NaVSeTe (P-1, no. 2); ML-r²SCAN+rVV10; K0 43.5 GPa
6H-SiC(000-1) covered by Au3B; ML-r2SCAN; interfacial energy 1.13 J/m2
Li2NpSe3 (Cmmm), Li and Se on each other's sites, charge: 0; ML-r2SCAN; formation energy of a close antisite pair 3.30 eV
a-Al0.45Si0.44Y0.11O0.69N0.69; ML-r²SCAN+rVV10 (remark: a learned potential made the glass); formation energy per atom -2.19 eV atom⁻¹
MgAg5As (P4/mmm, no. 123); ML-r²SCAN, quasi-harmonic to first order; average linear CTE at room temperature (r2SCAN) 21.4 ppm/°C
Sr2GeO4 (Pnma, no. 62); an ML model of a calculation of effective masses (r²SCAN on HSE06's structure, without spin-orbit coupling); mean hole effective mass mh* 4.1 m₀
ordered LiTa0.25Nb0.75O3 (R3, no. 146), substitutional F on the O site; ML-HSE06 (remark: further charges may be stable); charge-state transition level (+/0) referenced to the VBM 4.35 eV
Sr3Pt2Rh4 (Fd-3m, no. 227), (221)-oriented surface; ML-r²SCAN+rVV10; electron work function 3.00 eV